Estimates, from a fitted model

# ML-estimated static dielectric constant ε(0); ML-estimated volume per atom [Å³]
LaSmO₃ 28.1, 15.78
Li₃.₀₂H₀.₁PO₄ 5.8, 9.87
Ba₄Nd₂Cu₂H₁₂O₁₅ 13.5, 11.31
MgMnB₂S₅ (space group P1̄) 8.7, 18.39
MgZr0.59Sn0.41O3 14.6, 11.24
Cd1.45In1.1Sn0.441Ge0.009O4 (space group Fd-3m) 13.9, 12.96
Li₃.₁₂PPd₁.₆O₂.₄ 10.0, 11.81
CeTaSnS₆ 24.7, 22.8
AlCoO3 10.8, 8.56
Tl₀.₂K₀.₈NiF₃ (space group Pnma) 6.6, 13.63
Na2ZnSi4O10 6.1, 13.07
PI₅ 6.6, 41.4
Rb2BaO2 16.4, 24.4
Eu0.81Ba0.19O 27.3, 17.69
Mn₀.₉₂Ir₀.₀₈Si₂ 33.2, 12.48
ErTiNbO₆ 25.5, 11.86